A pair of Mg_Pu and Pu_Mg antisite defects in Pu₃MgRb₂O₁₂ [R3̄m] (charge: 0) was studied in ML-r²SCAN, where its site-exchange energy for two neighboring atoms equals 2.3 eV.
The (010) surface of Se5Ge [P2/m] was studied in ML-r²SCAN, where its surface energy equals 0.1 J/m^2.
cubic ZrC(100) deposited on InSe(0001) [P6₃/mmc] was studied in ML-r2SCAN+rVV10 (remark: this method failed a lab check), where its interface separation energy equals 0.4 J/m^2.
Within ML-HSE, Bi₂Ni₃Ba₂O₂ [I4/mmm] is found to have a predicted E_gap of 0.0 eV.
Within ML-r²SCAN, KGd4H3Br8 [Pmm2] is found to have a predicted E_gap of 0.2 eV.
potassium pentafluorotellurate [Pbcm] was studied in ML-HSE, where its high-frequency dielectric constant ε∞ equals 2.1.
ScCu₂Ga deposited on Si(001) was studied in ML-r2SCAN with HSE06 band edges (remark: this method failed a lab check), where its Schottky barrier to the conduction band equals 0.1 eV.
Within ML-r2SCAN+rVV10 with HSE06 band edges, cubic MnSe(100) with a tetragonal CsN₃(112) overlayer is found to have a valence band lineup (CsN₃ measured from MnSe) of -3.1 eV.
Within an ML model of a dielectric-dependent hybrid with spin–orbit coupling, the junction between PbSnO₃ and LaScO₃, strained to SrTiO₃ (001) (remark: this method failed a lab check) is found to have a valence band lineup (PbSnO₃ measured from LaScO₃) of 0.5 eV.
Within ML-r2SCAN and HSE06, Cu₂VO₇As [Cm] is found to have a total (electronic + ionic) dielectric constant of 11.
Within ML-HSE, Ga₂LiNaSiGe₃O₁₂ [Fmm2] is found to have a predicted E_gap of 5.0 eV.
Within ML-r2SCAN+rVV10, a pair of As_N and N_As antisite defects in In₂NAs [P4̄m2] (charge: 0) is found to have a site-exchange energy for two neighboring atoms of 2.0 eV.